Machine-learning estimates for possibly hypothetical materials (not first-principles results)

ML-r2SCAN+rVV10 gives TiTaN₂ (titanium tantalum nitride) [P4/mmm] a shear modulus of 183 GPa.